Values estimated by a neural network for known or invented materials (not calculations)

Task: estimate the ML-r2SCAN+rVV10 with HSE06 band edges result for Co(0001)/Y$_2$Si$_2$O$_7$(110) (thortveitite type).
Answer: electron barrier 2.48 eV